Estimates, from a fitted model

# ML-estimated highest phonon frequency [cm⁻¹]; ML-estimated linear thermal expansion coefficient [10⁻⁶/K]; ML-estimated bulk modulus K [GPa]; ML-estimated formation enthalpy [eV per atom]
LiPSeC (Pnma): 1483 22 16.5 -0.12
C3Te4: 1202 20 14.7 0.61
La12Ca5Zr2Se18O9: 467 13 69 -2.73
Ta4Rh3Te16 (C2/m): 220 13 42.0 -0.39
GaSb0.92Bi0.08: 228 6.5 57 -0.20
Nd2Fe2S5: 354 14 82 -1.55
SrPt(PO4)2: 1124 10 71 -2.27
EuAlGeH: 951 15 47.2 -0.61
K3Ce3Mn3Sb7: 230 19 28.3 -0.77
Ho4Cd3Br6O24: 794 24 51 -1.16
WSe0.6Te1.4 (P-6m2): 274 8 44.8 -0.28
LiYB2: 940 11 87 -0.46
SrLa4Ge4S15: 432 11 49.1 -1.52
KBaSb: 137 21 22.5 -0.92
TiNO: 833 8 195 -2.17
ScTaNi2O6 (R3): 778 9 192 -2.56
Al13C2: 627 15 95 -0.03
CoZr2O5 (Cmcm): 752 8 160 -3.12
Nd1.95Ag0.04Se2.96: 201 14 73 -2.13
Mg(AlSe2)2: 432 10 44.3 -1.24
Rb3ScAlAgO5: 767 16 62 -2.37
Ca1.8Sr0.2MgWO6: 841 11 144 -3.00
hexasulfur monoxide: 852 27 9.5 -0.23
SrMn1.9Ni0.1P2: 333 15 61 -0.90
Sm1.6Ho0.4O3 (Ia-3): 586 9 139 -3.80
SrTi(GeO3)3: 937 3.5 103 -2.45
PO5: 1501 31 11.9 -1.12
Sm2CoSeO6: 749 13 111 -2.49
SrIr0.4Pt0.6O3: 668 10 162 -1.82
V0.99W0.01O2: 774 11 202 -2.48
Be2NiGeO5: 982 8 193 -2.32
Lu0.1Cr0.9GaO3 (P63cm): 748 7.7 221 -2.40